# Machine-learning estimates for materials that may not exist (not calculations)

Ca₃Ga₂As₄ (Pnnm) was studied in ML-r²SCAN+rVV10, where its shear-wave speed cs equals 2.85 km/s. N replacing O in V₂WO₈ (Cm) was studied in ML-HSE06 (remark: further charges may be stable), where its (0/-1) CTL below the CBM equals 0.96 eV.